Estimates for ideal, clean interfaces

Calculations on Li (110) bonded to lithium metasilicate-structured Li₂SiO₃ (100) with ML-r²SCAN+rVV10 (remark: this method failed a lab check: a work of adhesion's change between two substrates) yield a work of separation W_sep of 0.69 J/m^2.

With ML-r²SCAN+rVV10, we obtain for I4/mmm Pa (101)/Pnnm CuSe₂ (001) a work of separation W_sep of 4.32 J/m^2.

With ML-r²SCAN+rVV10, we obtain for Pm3̄m PrHg (110)/Cmcm CaTi₂O₄ (001) a work of separation W_sep of 1.65 J/m^2.

Calculations on Pm3̄m TiRe (100)/R3̄m Ti₈C₅ (011̄2) with ML-r²SCAN+rVV10 yield a work of separation W_sep of 6.41 J/m^2.

Calculations on R-3m MgAl2Se4(0001) on R-3 MnTiO3(0001) with ML-r²SCAN+rVV10 yield a work of separation W_sep of 0.38 J/m^2.

With ML-r²SCAN+rVV10, we obtain for Fm3̄m Co₂MnGe (110)/Fd3̄m ZnAl₂S₄ (110) (remark: this method failed a lab check: work of separation) a work of separation W_sep of 1.39 J/m^2.

With ML-r²SCAN+rVV10, we obtain for Pm-3m SmRh(100) on I4/mcm Cr5B3(112) a work of separation W_sep of 4.69 J/m^2.

Calculations on P4/mbm Nb₃B₂ (111)/P6₃/mmc Tc (101̄0) with ML-r²SCAN+rVV10 yield a work of separation W_sep of 5.67 J/m^2.

With ML-r²SCAN+rVV10, we obtain for P6₃/mmc Tc (101̄0)/Pbam Ru₅Si₃ (010) a work of separation W_sep of 4.68 J/m^2.

Calculations on La (111) bonded to TiSi₂ (001) (C54 type) with ML-r²SCAN+rVV10 (remark: this method has passed no lab check, and failed one on pairs that react) yield a work of separation W_sep of 2.55 J/m^2.

Calculations on Mo (110) bonded to calcite-structured MgCO₃ (101̄4) with ML-r²SCAN+rVV10 (remark: this method failed a lab check: a work of adhesion's change between two substrates) yield a work of separation W_sep of 0.75 J/m^2.

Calculations on C2 Ni₅Ge₃ (110)/R3̄ ScCl₃ (0001) with ML-r²SCAN+rVV10 (remark: this method failed a lab check: work of separation) yield a work of separation W_sep of 0.45 J/m^2.